Estimates for ideal, clean interfaces

Within ML-predicted r2SCAN+rVV10, KCl(100) (Fm-3m)/BeO2H2(001) (P212121) is found to have a work of separation per unit area of 0.4 J m⁻². PrHg(111) (Pm-3m)/Nb3B4(001) (Immm) was studied in ML-predicted r2SCAN+rVV10, where its work of separation per unit area equals 2.8 J m⁻². Within ML-predicted r2SCAN+rVV10, Hf(10-11) (P63/mmc)/ZrN(100) (Fm-3m) is found to have a work of separation per unit area of 3.1 J m⁻². P63/mmc Ta3AlC2(0001) on P-31m Ta2N(11-2-1) was studied in ML-predicted r2SCAN+rVV10, where its work of separation per unit area equals 5.1 J m⁻². Within ML-predicted r2SCAN+rVV10, CuScO2(11-20) (P63/mmc)/BaO(100) (Fm-3m) is found to have a work of separation per unit area of 1.5 J m⁻². Within ML-predicted r2SCAN+rVV10, the W(110)–OsB2(110) interface (remark: this method has passed no lab check, and failed one on pairs that react) is found to have an interface separation energy of 5.2 J m⁻². Zr2Se(110) (Pnnm)/Ni2Si(100) (Pnma) was studied in ML-predicted r2SCAN+rVV10, where its work of separation per unit area equals 3.9 J m⁻². Within ML-predicted r2SCAN+rVV10, YbIn(111) (Pm-3m)/Mo(111) (Im-3m) is found to have a work of separation per unit area of 3 J m⁻². Pm-3m TiTc(100) on I4/mmm SrGa4(103) was studied in ML-predicted r2SCAN+rVV10, where its work of separation per unit area equals 3.2 J m⁻². BaTiO3(210) (P4mm)/SrIn2P2(10-10) (P63/mmc) was studied in ML-predicted r2SCAN+rVV10, where its work of separation per unit area equals 0.7 J m⁻². RbCl(100) (Fm-3m)/Bi12GeO20(100) (I23) was studied in ML-predicted r2SCAN+rVV10, where its work of separation per unit area equals 0.4 J m⁻². Within ML-predicted r2SCAN+rVV10, Pmn21 WTe2(001) on P-3m1 MgCl2(0001) (remark: this method failed a lab check: work of separation) is found to have a work of separation per unit area of 0.2 J m⁻². Within ML-predicted r2SCAN+rVV10, PtTe2(0001) (P-3m1)/TaGe2(10-10) (P6222) is found to have a work of separation per unit area of 1.3 J m⁻². Within ML-predicted r2SCAN+rVV10, La(111) (Fm-3m)/PdCu3(111) (Pm-3m) is found to have a work of separation per unit area of 2.9 J m⁻². Within ML-predicted r2SCAN+rVV10, Fm-3m Fe3Si(110) on R-3 MnTiO3(01-12) (remark: this method failed a lab check: work of separation) is found to have a work of separation per unit area of 1.5 J m⁻². Pb(001) on HfO2(001) (baddeleyite structure) was studied in ML-predicted r2SCAN+rVV10 (remark: this method failed a lab check: a work of adhesion's change between two substrates), where its interface separation energy equals 0.5 J m⁻². Within ML-predicted r2SCAN+rVV10, P63mc Ru7B3(10-10) on P4/nmm SmSF(001) (remark: this method failed a lab check: work of separation) is found to have a work of separation per unit area of 2 J m⁻². Ag(111) on Ti-ended Ti2SnC(0001) (211 MAX structure) was studied in ML-predicted r2SCAN+rVV10 (remark: this method has passed no lab check, and failed one on pairs that react), where its interface separation energy equals 3.3 J m⁻². Within ML-predicted r2SCAN+rVV10, AlTi4N3(0001) (P63/mmc)/Ta2N(10-10) (P-31m) is found to have a work of separation per unit area of 4.4 J m⁻². Within ML-predicted r2SCAN+rVV10, the Ni(001)–Si-terminated V3Si(111) interface (remark: this method has passed no lab check, and failed one on pairs that react) is found to have an interface separation energy of 4.6 J m⁻². Pm-3m VTc(110) on P63/mmc Ti2AlN(0001) was studied in ML-predicted r2SCAN+rVV10, where its work of separation per unit area equals 5.3 J m⁻². Cmcm SrSn(010) on Pnma Nb2C(201) was studied in ML-predicted r2SCAN+rVV10, where its work of separation per unit area equals 1.6 J m⁻². Nb2B3(010) (Cmcm)/MoO2(100) (P21/c) was studied in ML-predicted r2SCAN+rVV10, where its work of separation per unit area equals 2.8 J m⁻². Within ML-predicted r2SCAN+rVV10, CaPtO3(010) (Cmcm)/Ba2PbO4(001) (I4/mmm) is found to have a work of separation per unit area of 1.9 J m⁻². P6/mmm HfB2(10-11) on P3121 BiPO4(10-10) was studied in ML-predicted r2SCAN+rVV10 (remark: this method failed a lab check: work of separation), where its work of separation per unit area equals 1.6 J m⁻². Within ML-predicted r2SCAN+rVV10, GdSb(100) (Fm-3m)/MgO(100) (Fm-3m) (remark: this method failed a lab check: work of separation) is found to have a work of separation per unit area of 0.7 J m⁻². Fm-3m Mg2Si(110) on P42/m PdS(101) was studied in ML-predicted r2SCAN+rVV10, where its work of separation per unit area equals 1.9 J m⁻².